ReAc2O5 (3 1 0) surface (I4/m) by ML-r²SCAN → ionization energy 4.37 eV
Nd2SiO5 (Pnma), (010) surface by ML-r²SCAN (remark: 4f levels left out) → ionization energy 5.72 eV
BaNi2(AsO4)2 (R-3), (0001) surface by ML-r²SCAN+U → ionization energy 5.21 eV
La2Ge2N4O (1 0 -1) surface (P21) by ML-GGA-PBEsol → ionization energy 4.13 eV
GaTaO4 (I41md), (100) surface by ML-r²SCAN → ionization energy 7.93 eV
Er2TeO6 (1 1 0) surface (P42/mnm) by ML-r²SCAN (remark: 4f levels left out) → ionization energy 6.77 eV
ScCoO3 perovskite (0 0 1) surface by ML-r²SCAN → ionization energy 5.60 eV
Zn2Cu10Sb4S13 (1 0 1) surface (I-42m) by ML-r²SCAN → ionization energy 5.02 eV
Bi2Ca2Se5 (1 0 1) surface (Pnma) by ML-r²SCAN+rVV10 → ionization energy 5.20 eV
V3KO8 (0 1 -2) surface (P1) by ML-r²SCAN → ionization energy 7.44 eV
AlInN2 (01-12) surface (P3m1) by ML-GGA-PBEsol → ionization energy 5.17 eV
BiCaPS (0 1 0) surface (Pmn21) by ML-r²SCAN+rVV10 → ionization energy 4.41 eV
MgN2·6H2O (1 1 0) surface (C2/m) by ML-r²SCAN+rVV10 → ionization energy 5.66 eV
YBe13SnBiTe17 (R3), (2-1-16) surface by ML-r²SCAN → ionization energy 5.05 eV
Sn2CdBeAs4 (1 0 0) surface (I-4) by ML-r²SCAN → ionization energy 5.00 eV
InKSiSb (0001) surface (R-3m) by ML-r²SCAN+rVV10 → ionization energy 1.59 eV
GeNbO3F (1 0 -2) surface (P21/c) by ML-r²SCAN+rVV10 → ionization energy 7.01 eV
NaYSr2S4 (P-3m1), (0001) surface by ML-r²SCAN → ionization energy 3.52 eV
SrBr2 (1 1 1) surface (Fm-3m) by ML-r²SCAN → ionization energy 7.21 eV
GaMnGdSrO6 (1 0 0) surface (P21) by ML-r²SCAN+U → ionization energy 6.11 eV
MgSrNa2Cl6 (0 1 0) surface (Cm) by ML-r²SCAN+D4 → ionization energy 7.21 eV
ScY3S6 (3 0 -1) surface (P21/m) by ML-r²SCAN+rVV10 → ionization energy 6.26 eV
Ca2Sr3Ba3K2B6N12 (01-12) surface (R-3m) by ML-r²SCAN → ionization energy 2.56 eV
CuHoO3 (1 0 1) surface (Pnma) by ML-r²SCAN+U+rVV10 (remark: 4f levels left out) → ionization energy 6.22 eV